These calculated values have been blurred a little, so none is exact

When the Mo interstitial [+2] in bixbyite Sc2O3 (unpaired electrons: 2) is calculated with approximate HSE06, the migration energy (in all three dimensions) is 3.01 eV.
We ran approximate HSE06 on a P_S substitution next to Se replacing a S atom in 2H-MoS2 (P63/mmc) (remark: P_S–Se_S(-1) has its parts in two layers) and found that its binding energy when E_F lies at the conduction band's bottom is 0.79 eV.
When substitutional C on the N site adjacent to Mg on the Al sublattice in wurtzite AlN is calculated with approximate HSE06 (remark: C_N–Mg_Al(+4) can rearrange into a lower defect; C_N–Mg_Al(+4) may not be converged), the ε(+4/0) − E_V is 0.55 eV.
We ran approximate HSE06 on C on O's site next to interstitial Li in m-HfO2 (remark: the host may rearrange around C_O–Li_i(+7); C_O–Li_i(+7) may not be converged; the host may rearrange around C_O(+6); C_O(+6) may not be converged) and found that its binding energy (positive if they attract) (Fermi level at the host's own trapped hole's level) is -1.09 eV.